ML estimates for known or invented materials (not simulated directly):

Calculations on V_O migration in calcium titanate (Pnma) (ion charge: -2, path: the easiest) with ML-r2SCAN+U on a learned potential's paths yield a barrier height for migration of 0.57 eV.
Calculations on lanthanum interstitial migration in Ra3LaB3O9 (R-3) (ion charge: 2, path: the easiest) with ML-HSE06 on a learned potential's paths yield a barrier height for migration of 1.05 eV.
With ML-r2SCAN on a learned potential's paths, we obtain for Tc migration by the vacancy mechanism in Cu4V6WTcO24 (P21/c) (path: the easiest) a barrier height for migration of 2.81 eV.
Calculations on V_Mg migration in Ni2MgO4 (I41/a) (ion charge: 2, path: the easiest) with ML-r2SCAN on a learned potential's paths yield a barrier height for migration of 0.85 eV.
With ML-HSE06 on a learned potential's paths, we obtain for O migration by the vacancy mechanism in K2SrP4O12 (P-3m1) (charge: -2, path: the easiest) a barrier height for migration of 0.71 eV.
Calculations on tellurium interstitial migration in CdMg3Te4 (P-43m) (path: the easiest) with ML-r2SCAN+rVV10 on a learned potential's paths yield a barrier height for migration of 0.30 eV.
Calculations on V_As migration in Al2BAs (I-42d) (path: the easiest) with ML-HSE06 on a learned potential's paths yield a barrier height for migration of 2.38 eV.
With ML-r2SCAN+rVV10 on a learned potential's paths, we obtain for rubidium interstitial migration in Rb2Se3 (Cmc21) (ion charge: 1, path: the easiest) a barrier height for migration of 0.26 eV.
With ML-HSE06 on a learned potential's paths, we obtain for V_Ca migration in Ca3P6O6N8 (P-3) (ion charge: 2, path: the easiest) a barrier height for migration of 1.91 eV.
Calculations on palladium interstitial migration in PdIr2Hf (P4/mmm) (path: the easiest) with ML-r2SCAN on a learned potential's paths yield a barrier height for migration of 0.52 eV.
With ML-r2SCAN on a learned potential's paths, we obtain for oxygen interstitial migration in AuZn2SbO6 (Cccm) (path: the easiest) a barrier height for migration of 1.30 eV.
With ML-HSE06 on a learned potential's paths, we obtain for Ca migration by the vacancy mechanism in CaZnO2 (P4/mmm) (charge: 2, path: the easiest) a barrier height for migration of 1.06 eV.
With ML-r2SCAN+rVV10 on a learned potential's paths, we obtain for La migration by the vacancy mechanism in LaSc3Se6 (P-1) (charge: 3, path: the easiest) a barrier height for migration of 1.49 eV.
Calculations on V_Mg migration in MgCa2N2 (P21/c) (ion charge: 3, path: the easiest) with ML-HSE06 on a learned potential's paths yield a barrier height for migration of 1.51 eV.
Calculations on Bi migration by the interstitial mechanism in Bi2Se2S (R-3m) (charge: 3, path: the easiest) with ML-HSE06 on a learned potential's paths yield a barrier height for migration of 1.15 eV.
With ML-HSE06 on a learned potential's paths, we obtain for V_La migration in perovskite TmLaO3 (ion charge: 3, path: the easiest) a barrier height for migration of 3.24 eV.
Calculations on In migration by the interstitial mechanism in Mn3Nb2AlIn12 (Fmmm) (path: the easiest) with ML-r2SCAN on a learned potential's paths yield a barrier height for migration of 0.44 eV.
Calculations on V_O migration in LuAP (P-31m) (ion charge: -2, path: the easiest) with ML-r2SCAN on a learned potential's paths yield a barrier height for migration of 0.84 eV.
With ML-r2SCAN on a learned potential's paths, we obtain for V_O migration in PmGd7O12 (C2/c) (ion charge: -2, path: the easiest) a barrier height for migration of 0.92 eV.
With ML-r2SCAN on a learned potential's paths, we obtain for V_F migration in orthorhombic bismuth trifluoride (ion charge: -1, path: the easiest) a barrier height for migration of 0.12 eV.
Calculations on aluminum interstitial migration in Al4Zr3C6 (R-3m) (path: the easiest) with ML-r2SCAN on a learned potential's paths yield a barrier height for migration of 1.18 eV.
With ML-r2SCAN on a learned potential's paths, we obtain for aluminum interstitial migration in Al13Ir4 (C2/m) (path: the easiest) a barrier height for migration of 0.55 eV.
Calculations on V_Sc migration in Sc2Zn2O5 (Cc) (ion charge: 2, path: the easiest) with ML-HSE06 on a learned potential's paths yield a barrier height for migration of 1.54 eV.
Calculations on V_N migration in Hf3AlN5 (R-3m) (path: the easiest) with ML-r2SCAN on a learned potential's paths yield a barrier height for migration of 1.74 eV.
Calculations on V_Li migration in In4Li3KTe8 (P-4) (ion charge: 2, path: the easiest) with ML-r2SCAN+rVV10 on a learned potential's paths yield a barrier height for migration of 0.62 eV.
Calculations on phosphorus interstitial migration in P15S2 (Pc) (ion charge: 2, path: the easiest) with ML-HSE06 on a learned potential's paths yield a barrier height for migration of 0.68 eV.
Calculations on zinc interstitial migration in zinc telluride (F-43m) (ion charge: 2, path: the easiest) with ML-HSE06 on a learned potential's paths yield a barrier height for migration of 0.39 eV.
With ML-r2SCAN on a learned potential's paths, we obtain for Ca migration by the interstitial mechanism in BaSrCaWN4 (C2) (charge: 2, path: the easiest) a barrier height for migration of 0.60 eV.
With ML-r2SCAN on a learned potential's paths, we obtain for V_Nb migration in Nb4Be5O15 (P212121) (ion charge: 2, path: the easiest) a barrier height for migration of 2.58 eV.
With ML-r2SCAN on a learned potential's paths, we obtain for V_Ba migration in Rh4BaGe12 (Im-3) (path: the easiest) a barrier height for migration of 3.81 eV.
With ML-r2SCAN on a learned potential's paths, we obtain for sulfur interstitial migration in dysprosium monosulfide (Fm-3m) (path: the easiest) a barrier height for migration of 0.54 eV.
With ML-HSE06 on a learned potential's paths, we obtain for V_Ca migration in CaB9N (R-3m) (ion charge: 2, path: the easiest) a barrier height for migration of 1.60 eV.